Surrogate-model predictions

Crystal; Symmetry; Case; Theory; Result
α-Al2O3; R-3c, No. 167; boron incorporated on the aluminum sublattice adjacent to a copper interstitial (B_Al–Cu_i); ML-HSE06 hybrid DFT; binding energy (positive if they attract) (B_Al(0) + Cu_i(-1) → B_Al–Cu_i(-1)) 2.87 eV
beta-SiC; -; boron incorporated on the carbon sublattice adjacent to a manganese interstitial (B_C–Mn_i); ML-predicted HSE06 hybrid DFT; binding energy (positive if they attract) (B_C(0) + Mn_i(+2) → B_C–Mn_i(+2)) 2.23 eV
β-Ga2O3; -; nickel interstitial adjacent to an oxygen self-interstitial (Ni_i–O_i); ML-predicted HSE06 hybrid DFT; binding energy (positive if they attract) (Fermi level at the host's own trapped hole's level) -0.91 eV
m-HfO2; -; chromium interstitial adjacent to a manganese interstitial (Cr_i–Mn_i); ML-estimated HSE06 hybrid DFT; binding energy (positive if they attract) (between neutral defects) 0.68 eV
wurtzite GaN; P63mc, No. 186; calcium incorporated on the gallium sublattice adjacent to tungsten incorporated on the gallium sublattice (CaGa–WGa); ML-HSE06 hybrid DFT; binding energy (positive if they attract) (Ca_Ga(-1) + W_Ga(+1) → Ca_Ga–W_Ga(0)) 0.68 eV
w-AlN; -; iron incorporated on the aluminum sublattice adjacent to a beryllium interstitial (Fe_Al–Be_i); ML-estimated HSE06 hybrid DFT; binding energy (positive if they attract) (between neutral defects) 1.38 eV
c-Si; -; substitutional aluminum adjacent to a manganese interstitial (Al_Si–Mn_i); ML-HSE06 hybrid DFT; binding energy (positive if they attract) (Al_Si(-1) + Mn_i(+1) → Al_Si–Mn_i(0)) 0.73 eV
InGaZnO4; P2/m; Ba on Ga's site next to Li on Zn's site, an ordered alloy; ML-predicted HSE06 hybrid DFT; binding energy (positive if they attract) (Fermi level at the conduction band's bottom) -0.2 eV
beta-Si3N4; P63/m, No. 176; hafnium incorporated on the silicon sublattice adjacent to a nitrogen vacancy defect (HfSi–VN); estimated HSE06 hybrid DFT; binding energy (positive if they attract) (Fermi level at mid-gap) 1.92 eV
zinc-blende InP; -; gallium incorporated on the indium sublattice adjacent to rhenium incorporated on the indium sublattice (GaIn–ReIn); surrogate HSE06 hybrid DFT; binding energy (positive if they attract) (between neutral defects) -0.02 eV
zinc-blende ZnSe; F-43m; Cd on Zn's site next to interstitial Na; ML-predicted HSE06 hybrid DFT; binding energy (positive if they attract) (Cd_Zn(0) + Na_i(+1) → Cd_Zn–Na_i(+1)) 0.12 eV
bixbyite In2O3; Ia-3; Sb on In's site next to interstitial F; ML-estimated HSE06 hybrid DFT; binding energy (positive if they attract) (Sb_In(+2) + F_i(-1) → Sb_In–F_i(+1)) 0.84 eV
diamond-cubic Ge; Fd-3m, No. 227; oxygen interstitial adjacent to an oxygen interstitial (O_i–O_i); surrogate HSE06 hybrid DFT; binding energy (positive if they attract) (between neutral defects) 0.6 eV
monoclinic ZrO2; -; barium incorporated on the zirconium sublattice adjacent to tungsten incorporated on the zirconium sublattice (BaZr–WZr); ML-predicted HSE06 hybrid DFT; binding energy (positive if they attract) (Ba_Zr(-2) + W_Zr(+1) → Ba_Zr–W_Zr(-1)) 0.7 eV
2H-MoS2; -; oxygen incorporated on the sulfur sublattice adjacent to a nickel interstitial (O_S–Ni_i); estimated HSE06 hybrid DFT; binding energy (positive if they attract) (between neutral defects) 0.19 eV
rock-salt MgO; -; nitrogen incorporated on the oxygen sublattice adjacent to a copper interstitial (N_O–Cu_i); ML-predicted HSE06 hybrid DFT; binding energy (positive if they attract) (between neutral defects) 4.77 eV